Sc6TiN2 (P-31m), (2-1-12) surface / ML-r²SCAN / E_vac − E_F: 3.26 eV
orthorhombic FTi3N4 (#65), (100)-oriented surface / ML-r²SCAN / γ_surf: 0.81 J/m2
non-crystalline Ti0.58Mg0.35W0.07O1.72 / ML-r²SCAN (remark: a learned potential made the glass) / predicted E_gap (incl. tail states): 2.93 eV
rhombohedral Sc4CuZn2Al (#166) / ML-r²SCAN / predicted bandgap: 0.00 eV